Estimates, from a fitted model

Each compound, then its ML-estimated Debye temperature [K]
Sn2As: 220
KMoV2HO9: 324
Re4Sb20Te: 229
Tb0.52Y0.48RhIn5: 247
K2CuO4 (Fd-3m): 279
Mo3Ge7 (Im-3m): 500
Y3Si2Pt9Ge3: 247
Sr2InAs4IO13: 333
V0.78Nb0.22: 327
Se0.3Te0.7Ru2B2: 389
Pb0.85Sn0.15Se0.9Te0.1: 180
CoNi2Te2 (P2_1/m): 226
NbNaP: 338
EuIrSi: 215
CaAuO(PO4): 356
Se3F2: 166
Ni2Sb2Se: 256
CaCeO3: 452
CaAlSi3: 452
LuCo2Sn: 322
Sn1.4Bi0.6Pt: 198
RbY(WO4)2: 315
SrCdAu: 175
SmIrGe: 279